Machine-learning estimates, not calculations

A substitutional boron impurity at the silicon site adjacent to a substitutional gallium impurity at the silicon site in beta-trisilicon tetranitride was studied in ML-HSE, where its binding energy E_b (positive = bound) for B(Si)^{×} + Ga(Si)^{×} → (B(Si)–Ga(Si))^{×} equals 0.66 eV.

Within ML-predicted HSE, a substitutional aluminum impurity at the zirconium site adjacent to a substitutional copper impurity at the zirconium site in m-zirconium oxide is found to have a binding energy E_b (positive = bound) for Fermi energy at the conduction band edge of -0.03 eV.

Within ML-HSE, a substitutional aluminum impurity at the hafnium site adjacent to a substitutional tin impurity at the hafnium site in ferroelectric orthorhombic hafnium dioxide is found to have a binding energy E_b (positive = bound) for Al(Hf)^{•} + Sn(Hf)^{×} → (Al(Hf)–Sn(Hf))^{•} of 0.3 eV.

Within surrogate HSE, a substitutional sulfur impurity at the arsenic site adjacent to the arsenic self-interstitial in cubic boron monoarsenide (F-43m) is found to have a binding energy E_b (positive = bound) for Fermi energy at the conduction band edge of 1.5 eV.

Within estimated HSE, a chlorine interstitial adjacent to a hydrogen interstitial in bixbyite indium sesquioxide (Ia-3) is found to have a binding energy E_b (positive = bound) for Fermi level at the host's own trapped hole's level of -0.1 eV.

Within ML-estimated HSE, a potassium interstitial adjacent to an oxygen interstitial in h-boron nitride (P63/mmc) is found to have a binding energy E_b (positive = bound) for K(i)^{•} + O(i)^{×} → (K(i)–O(i))^{•} of 0.78 eV.

Within ML-HSE, a fluorine interstitial adjacent to an iron interstitial in diamond cubic elemental silicon is found to have a binding energy E_b (positive = bound) for Fermi energy at mid-gap of 0.53 eV.

A substitutional boron impurity at the silicon site adjacent to a copper interstitial in low quartz (silicon dioxide) was studied in surrogate HSE, where its binding energy E_b (positive = bound) for B(Si)′ + Cu(i)^{•} → (B(Si)–Cu(i))^{×} equals 1.67 eV.

Within ML-HSE, a substitutional sodium impurity at the zirconium site adjacent to the oxygen vacancy in zirconium orthosilicate (ZrSiO4) (I41/amd) is found to have a binding energy E_b (positive = bound) for neutral defects of 6.45 eV.

Within ML-HSE, the oxygen vacancy adjacent to a lithium interstitial in monoclinic gallia is found to have a binding energy E_b (positive = bound) for neutral defects of 0.17 eV.

Within ML-estimated HSE, a substitutional titanium impurity at the silicon site adjacent to the carbon self-interstitial in 4H-carborundum is found to have a binding energy E_b (positive = bound) for Ti(Si)^{×} + C(i)′ → (Ti(Si)–C(i))′ of 1.48 eV.

A substitutional aluminum impurity at the silicon site adjacent to an oxygen-on-hafnium antisite in hafnium orthosilicate (HfSiO4) (I41/amd) was studied in ML-predicted HSE, where its binding energy E_b (positive = bound) for Al(Si)′ + O(Hf)′′ → (Al(Si)–O(Hf))′′′ equals 0.14 eV.

Within ML-HSE, a substitutional carbon impurity at the oxygen site adjacent to a substitutional sulfur impurity at the oxygen site in theta-aluminium oxide is found to have a binding energy E_b (positive = bound) for C(O)^{×} + S(O)^{×} → (C(O)–S(O))^{×} of 0.89 eV.

Within ML-predicted HSE, a substitutional calcium impurity at the tin site adjacent to a substitutional lanthanum impurity at the tin site in rutile stannic oxide (P42/mnm) is found to have a binding energy E_b (positive = bound) for Ca(Sn)′′ + La(Sn)′ → (Ca(Sn)–La(Sn))′′′ of -0.74 eV.

A substitutional calcium impurity at the magnesium site adjacent to the oxygen vacancy in B1 magnesia was studied in ML-HSE, where its binding energy E_b (positive = bound) for Fermi energy at the valence band edge equals 0.06 eV.

Within ML-predicted HSE, Fe on Cd's site next to interstitial vanadium (V, which isn't a vacancy) in zinc-blende CdTe (F-43m) is found to have a binding energy E_b (positive = bound) for neutral defects of 0.31 eV.

Within ML-estimated HSE, a substitutional zinc impurity at the gallium site adjacent to a potassium interstitial in zinc-blende gallium(III) phosphide (F-43m) is found to have a binding energy E_b (positive = bound) for Fermi energy at the valence band edge of 0.5 eV.

A substitutional carbon impurity at the aluminum site adjacent to a substitutional zinc impurity at the aluminum site in wurtzite aluminium nitride was studied in ML-estimated HSE, where its binding energy E_b (positive = bound) for C(Al)′′ + Zn(Al)′ → (C(Al)–Zn(Al))′′′ equals -0.36 eV.

Within ML-estimated HSE, a substitutional lithium impurity at the gallium site adjacent to a substitutional manganese impurity at the gallium site in CuAu-I ordered InGaAs2 (P-4m2) (ordered alloy) is found to have a binding energy E_b (positive = bound) for Li(Ga)^{×} + Mn(Ga)^{×} → (Li(Ga)–Mn(Ga))^{×} of 0.2 eV.

A substitutional gallium impurity at the zinc site adjacent to a manganese interstitial in wurtzite zinc(II) oxide (P63mc) was studied in ML-estimated HSE, where its binding energy E_b (positive = bound) for Ga(Zn)^{•} + Mn(i)^{×} → (Ga(Zn)–Mn(i))^{•} equals 0.07 eV.

Within ML-estimated HSE, a substitutional gallium impurity at the oxygen site adjacent to a substitutional sulfur impurity at the oxygen site in wurtzite beryllia is found to have a binding energy E_b (positive = bound) for Ga(O)^{•••} + S(O)^{×} → (Ga(O)–S(O))^{•••} of 1.23 eV.

Within estimated HSE, a substitutional chlorine impurity at the sulfur site adjacent to a substitutional titanium impurity at the tungsten site in 2H-tungsten disulphide (P63/mmc) is found to have a binding energy E_b (positive = bound) for Cl(S)^{•} + Ti(W)′ → (Cl(S)–Ti(W))^{×} of 1.08 eV.

The germanium vacancy adjacent to an iron interstitial in hexagonal germanium oxide was studied in surrogate HSE, where its binding energy E_b (positive = bound) for V(Ge)′′ + Fe(i)^{•} → (V(Ge)–Fe(i))′ equals 4.31 eV.

A substitutional tin impurity at the gallium site adjacent to a substitutional titanium impurity at the gallium site in hexagonal gallium(III) nitride was studied in ML-HSE, where its binding energy E_b (positive = bound) for Sn(Ga)^{•} + Ti(Ga)^{×} → (Sn(Ga)–Ti(Ga))^{•} equals 0.05 eV.

Ga on W's site next to interstitial Be in 2H-WSe2 (P63/mmc) was studied in surrogate HSE, where its binding energy E_b (positive = bound) for Ga(W)′′ + Be(i)^{•} → (Ga(W)–Be(i))′ equals 2.27 eV.

A substitutional aluminum impurity at the gallium site adjacent to a substitutional zinc impurity at the gallium site in zinc-blende gallium(III) arsenide (F-43m) was studied in ML-estimated HSE, where its binding energy E_b (positive = bound) for neutral defects equals 0 eV.

Within surrogate HSE, a substitutional beryllium impurity at the titanium site adjacent to a substitutional sulfur impurity at the oxygen site in anatase titania is found to have a binding energy E_b (positive = bound) for Be(Ti)′′ + S(O)^{••} → (Be(Ti)–S(O))^{×} of 1.76 eV.

Within ML-predicted HSE, Cl on O's site next to Fe on Ti's site in tetragonal SrTiO3 (I4/mcm) is found to have a binding energy E_b (positive = bound) for Cl(O)^{•} + Fe(Ti)′′ → (Cl(O)–Fe(Ti))′ of 0.33 eV.

A substitutional sulfur impurity at the fluorine site adjacent to a substitutional tungsten impurity at the calcium site in fluorite calcium difluoride was studied in ML-estimated HSE, where its binding energy E_b (positive = bound) for S(F)′ + W(Ca)^{×} → (S(F)–W(Ca))′ equals 1.35 eV.

A substitutional iron impurity at the hafnium site adjacent to a hydrogen interstitial in hafnium zirconate (HfZrO4) (Pc) (ordered alloy) was studied in ML-HSE, where its binding energy E_b (positive = bound) for Fe(Hf)′ + H(i)^{•} → (Fe(Hf)–H(i))^{×} equals 0.44 eV.

A substitutional magnesium impurity at the zinc site adjacent to a substitutional zirconium impurity at the indium site in indium gallium zinc oxide (InGaZnO4) (P2/m) (ordered alloy) was studied in ML-estimated HSE, where its binding energy E_b (positive = bound) for neutral defects equals 0.06 eV.

Within estimated HSE, Pt on Ge's site next to W on Ge's site in diamond-cubic Ge (Fd-3m) is found to have a binding energy E_b (positive = bound) for Fermi energy at the valence band edge of 0.6 eV.